ML-r2SCAN+rVV10 gives a film of monoclinic As2Se3 (010) on cubic Laves phase PrMg2 (111) (remark: this method failed a lab check) a work of interfacial separation of 2.63 J m⁻².
ML-DFT (r2SCAN) predicts that the (001) surface of Sr24Zr5MnAg2O37 (C2, no. 5) has a VBM depth below vacuum of 3.33 eV.
ML-r2SCAN+rVV10 with HSE06 band edges gives Pm-3m NbO(110) on Fm-3m NaBr(100) (remark: this method failed a lab check) a barrier height Φ_Bn of 0.86 eV.
ML-hybrid DFT (HSE06) predicts that C11H8O4 (P-1, no. 2) has a predicted VBM–CBM gap of 3.28 eV.
ML-r2SCAN+rVV10 predicts that Pm-3n V3Si(100) on Cmcm Nb2B3(010) (remark: this method failed a lab check) has a work of interfacial separation of 4.93 J m⁻².
ML-DFT (r2SCAN) predicts that melt-quenched amorphous Si0.44Sr0.31La0.25O1.565 (remark: a learned potential made the glass) has an energy of formation per atom of -3.30 eV per atom.
ML-DFT (r2SCAN) predicts that the (210) surface of ordered Ta0.25Nb1.75Si2Sb (Pm-3m, no. 221) has a work function φ of 4.41 eV.
an ML model of a learned potential predicts that melt-quenched amorphous Ta0.53Si0.37La0.1O2.215 has a density ρ of 5.25 g/cm^3.
ML-DFT (r2SCAN) gives the (10-1) surface of KScO2 (C2/m, no. 12) a VBM depth below vacuum of 4.19 eV.
an ML model of a dielectric-dependent hybrid+SOC gives BaZrO3/PbSnO3 on SrTiO3(001) (remark: this method failed a lab check) a valence band offset E_v(BaZrO3) − E_v(PbSnO3) of -0.77 eV.
ML-DFT (r2SCAN) gives ordered KIn0.75Ga0.25P (Pm, no. 6) (remark: without LO-TO splitting) a maximum zone-center phonon frequency (no LO-TO splitting) of 303 cm^-1.
ML-r2SCAN+D3 predicts that amorphous As50Ga11Si9Se30 (remark: a learned potential made the glass) has a predicted bandgap without tail states of 1.52 eV.
ML-DFT (r2SCAN) gives the (11-20) surface of AgCu3I4 (R3m, no. 160) a surface formation energy of 0.10 J m⁻².
ML-r2SCAN with HSE06 band edges gives an O-site vacancy (V_O) in RuGeO4 (I4_1/amd, no. 141) (remark: further charges may be stable) a (0/1-) acceptor level above the valence band of 1.73 eV.
ML-DFT (r2SCAN) predicts that Ga2AlB3 (C2/m, no. 12) has an intrinsic resistivity at 300 K of 11.3 μΩ-cm.
ML-r2SCAN with hybrid band edges gives the Sc0.8Dy0.2O1.09N0.27–SiGe interface (remark: a learned potential made the glass; this method failed a lab check; 4f levels left out) a conduction band offset (CBO, Sc0.8Dy0.2O1.09N0.27 relative to SiGe) of 1.70 eV.